(10-10)-oriented Pb2AgTlCl6 surface in R3 / ML-r2SCAN+rVV10 / ionization potential: 6.29 eV
(1 1 0)-oriented MnGe2O6 surface in P42/mnm / ML-r2SCAN+U / ionization potential: 7.73 eV